Estimates for ideal, clean interfaces

At the ML-predicted r²SCAN+rVV10 level, a PtSn$_2$(111)/lanthanum monotelluride (100) junction shows a work of separation W$_{sep}$ of 1.19 J/m^2.
According to ML-predicted r²SCAN+rVV10, a lanthanum oxysulfide (01-11)/Ba$_2$NF(10-14) junction has a work of separation W$_{sep}$ of 0.9 J/m^2.